Output of a DFT surrogate for known or invented materials (not simulated directly):

ML-HSE06 + SOC run on GaAs0.0625Sb0.9375/In0.75Al0.25As0.5625Sb0.4375 on GaSb(110) (remark: this method failed a lab check) finished: band offset VBM(GaAs0.0625Sb0.9375) − VBM(In0.75Al0.25As0.5625Sb0.4375) = 0.31 eV
ML-HSE06 + SOC run on In0.875Ga0.125As0.4375P0.5625/Al0.625Ga0.375As on InP(001) (remark: this method failed a lab check) finished: band offset VBM(In0.875Ga0.125As0.4375P0.5625) − VBM(Al0.625Ga0.375As) = -0.03 eV
ML-HSE06 + SOC run on InAs/In0.9375Ga0.0625As0.625P0.375 on GaP(001) (remark: this method failed a lab check) finished: band offset VBM(InAs) − VBM(In0.9375Ga0.0625As0.625P0.375) = 0.24 eV
ML-HSE06 + SOC run on junction between ZnxCd1−xS (x = 0.1875) and Al0.625Ga0.375As0.4375Sb0.5625 grown on In0.25Al0.75As(001) (remark: this method failed a lab check) finished: band offset VBM(Zn0.1875Cd0.8125S) − VBM(Al0.625Ga0.375As0.4375Sb0.5625) = -1.80 eV
ML-HSE06 + SOC run on junction between InxGa1−xAs (x = 0.1875) and Al0.6875Ga0.3125As0.375Sb0.625 grown on InP(001) (remark: this method failed a lab check) finished: band offset VBM(In0.1875Ga0.8125As) − VBM(Al0.6875Ga0.3125As0.375Sb0.625) = -0.13 eV
ML-HSE06 + SOC run on junction between In0.25Ga0.75As0.9375P0.0625 and GaAs1−xPx (x = 0.1875) grown on GaAs(001) (remark: this method failed a lab check) finished: band offset VBM(In0.25Ga0.75As0.9375P0.0625) − VBM(GaAs0.8125P0.1875) = 0.13 eV
ML-HSE06 + SOC run on InAs/AlP on GaSb(001) (remark: this method failed a lab check) finished: band offset VBM(InAs) − VBM(AlP) = 0.36 eV
ML-HSE06 + SOC run on junction between InxAl1−xAs (x = 0.0625) and AlAs1−xSbx (x = 0.6875) grown on InP(001) (remark: this method failed a lab check) finished: band offset VBM(In0.0625Al0.9375As) − VBM(AlAs0.3125Sb0.6875) = -0.59 eV
ML-HSE06 + SOC run on junction between MgS1−xTex (x = 0.125) and AlxGa1−xAs (x = 0.4375) grown on InP(110) (remark: this method failed a lab check) finished: band offset VBM(MgS0.875Te0.125) − VBM(Al0.4375Ga0.5625As) = -1.50 eV
ML-HSE06 + SOC run on In0.25Al0.1875Ga0.5625As/Al0.125Ga0.875As on GaAs(001) (remark: this method failed a lab check) finished: band offset VBM(In0.25Al0.1875Ga0.5625As) − VBM(Al0.125Ga0.875As) = 0.07 eV
ML-HSE06 + SOC run on junction between In0.9375Ga0.0625As0.875P0.125 and In0.125Al0.5Ga0.375Sb grown on InAs(001) (remark: this method failed a lab check) finished: band offset VBM(In0.9375Ga0.0625As0.875P0.125) − VBM(In0.125Al0.5Ga0.375Sb) = -0.50 eV
ML-HSE06 + SOC run on junction between Si1−xGex (x = 0.9375) and Si1−xGex (x = 0.125) grown on Ge(110) (remark: this method failed a lab check) finished: band offset VBM(Si0.0625Ge0.9375) − VBM(Si0.875Ge0.125) = 0.46 eV
ML-HSE06 + SOC run on junction between InxGa1−xP (x = 0.9375) and InP grown on InP(001) (remark: this method failed a lab check) finished: band offset VBM(In0.9375Ga0.0625P) − VBM(InP) = 0.02 eV
ML-HSE06 + SOC run on junction between GaAs1−xSbx (x = 0.6875) and InxGa1−xP (x = 0.75) grown on GaAs0.875P0.125(001) (remark: this method failed a lab check) finished: band offset VBM(GaAs0.3125Sb0.6875) − VBM(In0.75Ga0.25P) = 1.23 eV
ML-HSE06 + SOC run on junction between InxAl1−xAs (x = 0.25) and Al0.5Ga0.5As0.8125P0.1875 grown on GaAs(001) (remark: this method failed a lab check) finished: band offset VBM(In0.25Al0.75As) − VBM(Al0.5Ga0.5As0.8125P0.1875) = 0.03 eV
ML-HSE06 + SOC run on junction between AlxGa1−xSb (x = 0.9375) and HgxCd1−xS (x = 0.3125) grown on InP(001) (remark: this method failed a lab check) finished: band offset VBM(Al0.9375Ga0.0625Sb) − VBM(Hg0.3125Cd0.6875S) = 1.56 eV
ML-HSE06 + SOC run on junction between CdS and GaAs1−xSbx (x = 0.375) grown on InP(001) (remark: this method failed a lab check) finished: band offset VBM(CdS) − VBM(GaAs0.625Sb0.375) = -1.73 eV
ML-HSE06 + SOC run on junction between In0.3125Al0.6875As0.6875Sb0.3125 and MgS1−xSex (x = 0.6875) grown on AlAs0.8125Sb0.1875(001) (remark: this method failed a lab check) finished: band offset VBM(In0.3125Al0.6875As0.6875Sb0.3125) − VBM(MgS0.3125Se0.6875) = 2.26 eV
ML-HSE06 + SOC run on junction between InP and In0.5Al0.5As0.0625P0.9375 grown on InP(001) (remark: this method failed a lab check) finished: band offset VBM(InP) − VBM(In0.5Al0.5As0.0625P0.9375) = 0.06 eV
ML-HSE06 + SOC run on InAs0.125P0.875/Al0.25Ga0.75As0.9375Sb0.0625 on In0.75Al0.25As(001) (remark: this method failed a lab check) finished: band offset VBM(InAs0.125P0.875) − VBM(Al0.25Ga0.75As0.9375Sb0.0625) = -0.48 eV
ML-HSE06 + SOC run on CdSe/Al0.375Ga0.625P on GaAs(001) (remark: this method failed a lab check) finished: band offset VBM(CdSe) − VBM(Al0.375Ga0.625P) = -0.12 eV
ML-HSE06 + SOC run on Al0.5Ga0.5As0.1875Sb0.8125/GaSb on GaSb(110) (remark: this method failed a lab check) finished: band offset VBM(Al0.5Ga0.5As0.1875Sb0.8125) − VBM(GaSb) = -0.29 eV
ML-HSE06 + SOC run on junction between GaSb and InP1−xSbx (x = 0.125) grown on GaSb(001) (remark: this method failed a lab check) finished: band offset VBM(GaSb) − VBM(InP0.875Sb0.125) = 0.60 eV
ML-HSE06 + SOC run on junction between InxAl1−xP (x = 0.125) and GaAs1−xPx (x = 0.625) grown on GaAs(001) (remark: this method failed a lab check) finished: band offset VBM(In0.125Al0.875P) − VBM(GaAs0.375P0.625) = -0.69 eV
ML-HSE06 + SOC run on junction between Al0.375Ga0.625As0.5625Sb0.4375 and In0.5Ga0.5As0.625Sb0.375 grown on InP(001) (remark: this method failed a lab check) finished: band offset VBM(Al0.375Ga0.625As0.5625Sb0.4375) − VBM(In0.5Ga0.5As0.625Sb0.375) = -0.28 eV
ML-HSE06 + SOC run on junction between In0.6875Ga0.3125As0.5P0.5 and In0.25Al0.75As0.5Sb0.5 grown on GaSb(001) (remark: this method failed a lab check) finished: band offset VBM(In0.6875Ga0.3125As0.5P0.5) − VBM(In0.25Al0.75As0.5Sb0.5) = -0.05 eV
ML-HSE06 + SOC run on junction between GaAs1−xSbx (x = 0.375) and InAs1−xPx (x = 0.8125) grown on GaSb(001) (remark: this method failed a lab check) finished: band offset VBM(GaAs0.625Sb0.375) − VBM(InAs0.1875P0.8125) = 0.63 eV
ML-HSE06 + SOC run on junction between Si0.5625Ge0.3125Sn0.125 and Si1−xGex (x = 0.78125) grown on Ge(110) (remark: this method failed a lab check) finished: band offset VBM(Si0.5625Ge0.3125Sn0.125) − VBM(Si0.21875Ge0.78125) = -0.11 eV
ML-HSE06 + SOC run on junction between Al0.125Ga0.875As0.5625Sb0.4375 and AlAs1−xSbx (x = 0.5625) grown on InP(110) (remark: this method failed a lab check) finished: band offset VBM(Al0.125Ga0.875As0.5625Sb0.4375) − VBM(AlAs0.4375Sb0.5625) = 0.28 eV
ML-HSE06 + SOC run on junction between InxGa1−xSb (x = 0.8125) and GaSb grown on GaSb(001) (remark: this method failed a lab check) finished: band offset VBM(In0.8125Ga0.1875Sb) − VBM(GaSb) = 0.25 eV
ML-HSE06 + SOC run on junction between Hg0.0625Zn0.9375S0.6875Te0.3125 and GaxAl1−xN (x = 0.375) grown on GaAs(001) (remark: this method failed a lab check) finished: band offset VBM(Hg0.0625Zn0.9375S0.6875Te0.3125) − VBM(Ga0.375Al0.625N) = 0.93 eV
ML-HSE06 + SOC run on junction between InxAl1−xP (x = 0.5625) and In0.125Al0.875As0.6875Sb0.3125 grown on GaAs0.3125Sb0.6875(001) (remark: this method failed a lab check) finished: band offset VBM(In0.5625Al0.4375P) − VBM(In0.125Al0.875As0.6875Sb0.3125) = -0.41 eV